Estimated by a model fitted to DFT

crystal & space group & system & functional & result \\
\hline
LiTaO3 & R3c & mobile interstitial Br [+1], rhombohedral & ML-predicted r2SCAN & migration barrier 1.03 eV \\
InGaZnO4 & P2/m & manganese migration by the interstitial mechanism, ordered crystalline, charge +1 & ML-predicted r2SCAN & energy barrier for diffusion (excluding formation) 0.56 eV \\
wurtzite GaN & - & +3 state of vacancy-mediated Cl_N (V_N partner) & ML-r2SCAN & rate-limiting migration barrier 3.9 eV \\
YOF & - & diffusing As interstitials with charge +3, rhombohedral & estimated r2SCAN & migration barrier 1.83 eV \\
Si3N4 & P63/m & Bi interstitial carrying total charge 0, β-phase & estimated r2SCAN & energy barrier for diffusion (excluding formation) 0.28 eV \\
bulk 2H-WS2 & - & interstitially diffusing Te in charge state +2 & ML-predicted r2SCAN & migration energy 1.29 eV \\
GaAs & F-43m & Lu migration by the interstitial mechanism, zinc-blende, charge +3 & ML-predicted HSE06 & migration energy 1.69 eV \\
SiC & - & I on the C site paired with a C vacancy [-1], 4H & estimated r2SCAN & migration barrier 4.84 eV \\
CaF2 & Fm-3m & +2 state of interstitial Mo, fluorite-type & ML-estimated HSE06 & migration energy 2.07 eV \\
La2O3 & P-3m1 & interstitial nickel diffusion, hexagonal, charge +1 & ML-estimated r2SCAN & migration energy 0.66 eV \\
LaAlO3 & R-3c & Se migration by the interstitial mechanism, rhombohedral, charge -2 & ML-predicted r2SCAN & diffusion barrier 1.34 eV \\
GeO2 & P3121 & mobile interstitial B [+1], α-quartz & ML-predicted HSE06 & migration barrier 1.65 eV \\
α-quartz SiO2 & - & Br_int(-1) & ML-estimated r2SCAN & hopping barrier for long-range diffusion 0.24 eV \\
ZnTe & F-43m & Nb migration by the vacancy mechanism, zinc-blende, on Zn's site, paired with a vacancy of Zn, charge +1 & estimated r2SCAN & energy barrier for diffusion (excluding formation) 1.58 eV \\
ZnO & P63mc & P_O bound to a nearest-neighbour O vacancy in charge state +1, wurtzite & ML-predicted r2SCAN & migration energy 1.73 eV \\
In2O3 & Ia-3 & Se hopping via vacancies, bixbyite, on O's site, paired with a vacancy of O, charge +2 & ML-estimated HSE06 & migration barrier 2.33 eV \\
AlAs & - & Be atom at an interstitial site, q = 0, zinc-blende & ML-HSE06 & migration barrier 0.67 eV \\
C & Fd-3m & Si_i carrying total charge -2, diamond-cubic & ML-predicted HSE06 & migration barrier 4.66 eV \\
SnO2 & P42/mnm & migration of interstitial Mo, rutile, charge +6 & ML-r2SCAN & diffusion barrier 1.3 eV \\
BN & P63/mmc & diffusing Cr interstitials [+2], hexagonal & ML-r2SCAN & kinetic barrier to long-range diffusion 0.52 eV \\
Y2O3 & Ia-3 & S migration by the vacancy mechanism, bixbyite, on O's site, paired with a vacancy of O, charge +2 & ML-HSE06 & migration barrier 1.84 eV \\
SrTiO3 & I4/mcm & interstitial Si [+2], tetragonal & estimated HSE06 & migration enthalpy 1.3 eV \\
rock-salt ZrN & - & Pt_Zr–V_Zr complex & ML-estimated r2SCAN & diffusion barrier 3.74 eV \\
BeO & P63mc & -1 state of Sc_Be–V_Be pair, wurtzite & ML-predicted HSE06 & long-range migration barrier 2.29 eV \\